Crystal  Symmetry  System  Functional  Remark  Result
(001) Zr2Cu4GaAl surface  P4122  -  ML-RPBE  -  adsorption energy of O by RPBE -1.8 eV
CaNi5P3  Pnma  -  ML-r²SCAN  -  predicted band gap 0.0 eV
(010) CsHGe2O5 surface  Pnma  from the bulk band edges  ML-HSE  -  ionization potential 6.9 eV
film of Sr on SiO2  -  -  ML-r²SCAN  a learned potential made the glass; this method failed a lab check  effective work function 2.9 eV
AlSiBOx glass (Al:Si:B = 58:33:9)  -  -  ML-r²SCAN  a learned potential made the glass  static dielectric constant 6.2
Al(100)/Mg4Nb2O9(0001) interface  -  -  ML-r2SCAN+rVV10 with HSE06 band edges  this method failed a lab check  electron barrier 2.1 eV
SnxTi1−xO2 (x = 0.9) gate dielectric on 4H-SiC  -  -  ML-r2SCAN with hybrid band edges  a learned potential made the glass; this method failed a lab check  electron barrier -1.8 eV
high-temperature monoclinic BiPO4  -  substitutional Pb impurity at the Bi site  ML-r2SCAN with HSE06 band edges  further charges may be stable  transition level above valence band (0/-1) 1.3 eV
Ti(0001) bonded to LaInO3(100) (orthorhombic perovskite type)  -  -  ML-r2SCAN+rVV10  this method failed a lab check  work of separation 4.1 J/m²
SrSb2O6(11-20) on top of ZnSnF6(11-20)  -  -  ML-r2SCAN+rVV10 with HSE06 band edges  -  valence offset (film less substrate) 1.4 eV
non-crystalline Fe–Hf–B (62 at.% Fe, 6 at.% Hf and 32 at.% B)  -  -  ML-r²SCAN  a learned potential made the glass; the modulus is about 15% above a fully relaxed glass's  Young's modulus 199 GPa
Pd2InGa  P63/mmc  -  ML-r²SCAN  -  predicted band gap 0.0 eV
(0001) SrTiV2O8 surface  P-3m1  from the bulk band edges  ML-r²SCAN  -  ionization potential 5.9 eV
Hf0.8Mg0.2O1.1N0.47 gate dielectric on 4H-SiC  -  -  ML-r2SCAN with hybrid band edges  a learned potential made the glass; this method failed a lab check  electron barrier 0.2 eV
LaYO3(100) on top of LiC(112), lattice match 4  -  -  ML-r2SCAN+rVV10 with HSE06 band edges  -  valence offset (film less substrate) 0.2 eV
Zn8Ni3Ge4Ir9  P-3m1  -  ML-r²SCAN  -  shear modulus 74 GPa